* NaPdSi in P4/nmm: ML-DFT-r2SCAN estimated band gap 0.00 eV
* Zr2Rh5Ga in Pbam, no. 55: ML-DFT-r2SCAN shear modulus of elasticity 95 GPa
* junction between In0.0625Ga0.9375As and Cd0.0625Mg0.9375S0.75Te0.25, (001) orientation, at the in-plane lattice constant of InP: ML-HSE06 + spin-orbit coupling (remark: this method failed a lab check) valence band step from Cd0.0625Mg0.9375S0.75Te0.25 to In0.0625Ga0.9375As 1.33 eV
* Ba2NbAl2As4 in C2/m, no. 12: ML-r2SCAN+rVV10 incompressibility 59 GPa
* Hf2TiTaIr in P3m1, no. 156: ML-DFT-r2SCAN ωp 3.45 eV
* a-Se48Te46Ge6: ML-r2SCAN+rVV10 (remark: a learned potential made the glass) mass density ρm 5.06 g/cc
* TiW3N4 in C2, no. 5, (201) face: ML-DFT-r2SCAN γ_surf 2.54 J/m^2
* K4Li3Zn4Cu6O13 in Cmm2, no. 35: ML-DFT-HSE06 estimated band gap 2.15 eV